- Li2MgSiTe3Se (space group Pna21): ML-r2SCAN meta-GGA (remark: without LO-TO splitting) highest zone-center phonon 406 cm⁻¹
- RbInO2 (space group R-3m): ML-r2SCAN meta-GGA (remark: without LO-TO splitting) highest zone-center phonon 495 cm⁻¹
- Sm₂SiO₅ (space group P2₁/c, #14): ML-r2SCAN meta-GGA (remark: without LO-TO splitting) highest zone-center phonon 1019 cm⁻¹
- Cs4Bi2CdCl12 (space group R-3m): ML-r2SCAN+rVV10 (remark: without LO-TO splitting) highest zone-center phonon 293 cm⁻¹